A fitted model's guesses for materials that may not exist (not first-principles results).

| Formula | Symmetry | System | Theory | Vacuum work function [eV] |
|---|---|---|---|---|
| (001)-oriented Tb3Te4 surface | Cmmm | - | ML-r²SCAN | 3.81 |
| TiAl2Ge | I-4m2 | (106) surface | ML-DFT-LDA | 4.39 |
| Pr4EuN5 | R-3m | (0001) surface | ML-r²SCAN | 2.79 |
| (11-21)-oriented Ag2Cu3La surface | P6/mmm | - | ML-r²SCAN | 3.55 |